{"formula": "orthorhombic CdSe4SiSr", "sg": "No. 40", "xc": "ML-r²SCAN+rVV10", "static dielectric constant": 10.2}
{"formula": "In0.25Ga0.75As0.6875Sb0.3125/Al0.25Ga0.75As0.5Sb0.5 on a (001) InP substrate", "xc": "ML-HSE06 + SOC", "remark": "this method failed a lab check", "valence-band edge of the first layer above that of the second layer [eV]": 0.05}
{"formula": "rhombohedral AlSbTe2 (10-17) surface", "sg": "No. 166", "xc": "ML-r²SCAN+rVV10", "γ_surf [J m-2]": 0.31}
{"formula": "triclinic Au3Ho6In4Os3Sb4", "sg": "No. 2", "xc": "ML-HSE06 hybrid DFT", "remark": "4f levels left out", "predicted electronic band gap [eV]": 0.00}
{"formula": "Tl dissolved in Ag at 750 K", "xc": "ML-r2SCAN meta-GGA", "grain-boundary segregation free energy ΔG_seg [eV]": -0.23}
{"formula": "orthorhombic Al17Cu5Te32Zn4", "sg": "No. 32", "xc": "ML-HSE06 hybrid DFT", "predicted electronic band gap [eV]": 1.88}
{"formula": "tetragonal Ag2AlF7", "sg": "No. 82", "xc": "ML-r2SCAN meta-GGA", "effective mass of holes [m_e]": 11.2}
{"formula": "NbCoTe4 in bilayer form", "xc": "ML-r²SCAN+rVV10", "remark": "this method failed a lab check", "work of separation [J m-2]": 0.365}